Estimates for ideal, clean interfaces

1. Pm-3m TaIr<sub>3</sub>(111) covered by P4/mmm TaRu(110): surrogate r2SCAN+rVV10 work of separation 5.56 J/m²
2. P4/mbm Ta3B2(100) on P63/mcm Y5Ge3(10-10): surrogate r2SCAN+rVV10 work of separation 3.28 J/m²
3. Fm-3m mercuric fluoride (111) covered by P2<sub>1</sub>3 PtAl(111): surrogate r2SCAN+rVV10 (remark: this method failed a lab check: work of separation) work of separation 3.4 J/m²
4. P6<sub>3</sub>/mmc MgMoN<sub>2</sub>(10-10) covered by I-42d magnesium silicon arsenide (100): surrogate r2SCAN+rVV10 work of separation 1.76 J/m²
5. I4/mmm VNi<sub>3</sub>(001) covered by Cmcm Fe<sub>3</sub>Al<sub>2</sub>Si<sub>4</sub>(010): surrogate r2SCAN+rVV10 work of separation 4.38 J/m²
6. P-3m1 neodymium oxyselenide (0001) covered by Pnma Ca<sub>3</sub>AsN(110): surrogate r2SCAN+rVV10 work of separation 0.86 J/m²
7. I4/mmm Gd<sub>2</sub>BiO<sub>2</sub>(103) covered by R-3m bismuth(0001): surrogate r2SCAN+rVV10 work of separation 0.57 J/m²
8. Pmmn chromium sulfide bromide (001) covered by Pnma antimony trisulfide (100): surrogate r2SCAN+rVV10 work of separation 0.17 J/m²